Estimates, from a fitted model

# ML-estimated band gap energy [electronvolts]; ML-estimated high-frequency dielectric constant
Cs6S7 is 2.6 3.3
Ba2NF is 1.9 4.6
Ba4Sb3S8Br0.3Cl0.7 is 2.1 5.8
Sm4BiAlS9 is 2.0 7.2
Cc GeCu2S2.74Se0.26 is 1.5 9
ZnS0.9O0.1 is 3.2 5.1
NaLaCdSe3 is 2.4 5.9
Tl2AgYI6 is 2.6 5.1
NaLaO3 is 4.1 3.4
TbCuSBr0.08Cl1.92 is 2.6 4.7
BaLaLiS0.3Te2.7 is 2.0 6.5
Zn2MoPbO6 is 3.2 4.1
Na0.06H4.94C4N3 is 4.4 2.8
CuNb2PS10 is 1.5 6.4
Sr3HfV2Se4O18 is 2.9 3.7
CaSmCuO3Cl0.75Br0.25 is 1.8 4.8
Sr2NiMnSiN4 is 1.3 6.6
Ta2H15N6Cl6.93Br0.07 is 3.7 3.1
YbS0.99O0.01 is 1.1 6.6
Gd0.99Eu0.01H3O3 is 5.7 3.4
Mg2Ge2PAs3 is 1.7 9
CdSe0.81Te0.19 is 1.5 6.5
SnB3Pd3F17 is 2.7 2.2
BiSn0.97Ge0.03TaO6 is 3.3 5.3